A machine-learned model estimated all of the following values to approximate the stated functional; they are not calculations or measurements. Some random noise has been added.

When the nearest-neighbour pair of the Mo interstitial and C at a site normally held by O in bixbyite Sc2O3 is treated with ML-estimated HSE06, the association energy (energy released on pairing, with all species neutral) is 4.96 eV.
As for the nearest-neighbour pair of the Cl interstitial and substitutional Sb on the O site in rhombohedral LaAlO3, the binding energy (neutral pair relative to its separate neutral parts, positive if bound) with ML-estimated HSE06 comes out at 1.06 eV.
This section concerns one Y atom in place of a host Ga atom as a nearest neighbour of interstitial Li in GaN (P63mc), whose pair binding strength (energy by which the neutral pair lies below its separate neutral constituents) in ML-estimated HSE06 is 0.5 eV.
ML-estimated HSE06 puts the pair binding strength (energy by which the neutral pair lies below its separate neutral constituents) for one Br atom in place of a host C atom in the first coordination shell of a single C interstitial in SiC (F-43m) at 0.78 eV.
Next is the first-neighbour pair formed by the C_N substitutional defect and an extra Al atom between lattice sites in BN (P63/mmc) (remark: all defects neutral), where ML-estimated HSE06 puts the binding energy at 5.0 eV.
With ML-estimated HSE06, the neutral binding energy (referenced to the two isolated neutral defects, positive if pairing is favoured) for the C-on-As substitution in the first coordination shell of an interstitial Ta atom in In0.5Ga0.5As, with In and Ga in alternate (001) planes (the real alloy is mostly random) is about 1.92 eV.
Here the neutral complex binding energy for a single Co atom replacing La and an interstitial Nb atom side by side in rhombohedral LaAlO3 is given by ML-estimated HSE06 as 7.6 eV.
For reference, the ML-estimated HSE06 neutral-pair binding energy for GaN (P63mc) containing a single Sr atom replacing Ga and the P-on-N substitution as nearest neighbours is -0.1 eV.
Property: pair stabilization energy (energy saved by combining two neutral defects into a neutral complex); system: a complex of the As-on-O substitution and a single Li interstitial at nearest-neighbour separation in rhombohedral LaAlO3; ML-estimated HSE06 value: 3.8 eV.
For a system consisting of B occupying one Zn site paired with the Te-on-Se substitution at nearest-neighbour distance in ZnSe (F-43m) (remark: all defects neutral), the ML-estimated HSE06 defect-pair binding energy is 0.63 eV.
For As at a site normally held by In and the In monovacancy on neighbouring sites in InP (remark: all defects neutral), the pairwise binding energy expected from ML-estimated HSE06 is about 1.8 eV.
Entry for the 1NN complex of the Cl interstitial with the Fe_Ga substitutional defect in wurtzite GaN: ML-estimated HSE06 neutral binding energy (referenced to the two isolated neutral defects, positive if pairing is favoured) = about 1.9 eV.
In the ML-estimated HSE06 description of Al2O3 (R-3c) containing F at an interstitial site and Cr at a site normally held by Al as nearest neighbours, the defect binding energy (pair and separate parts all uncharged, positive means bound) is 2.29 eV.
